Students should remember that ZnSiS3 has an ML-estimated elastic constant C11 of 125 GPa.